Rough figures, taken from calculations and perturbed at random

* monoclinic ZrO2 (P21/c), Si replacing a Zr atom next to an O interstitial: approximate HSE06 fixed-charge binding energy for Si_Zr(0) + O_i(0) → Si_Zr–O_i(0) 0.6 eV
* monoclinic HfO2, S-on-O substitution with substitutional Ca on the Hf site as its nearest neighbour: approximate HSE06 (remark: the host may rearrange around Ca_Hf(0)) binding energy (positive if they attract) (between neutral defects) 3.03 eV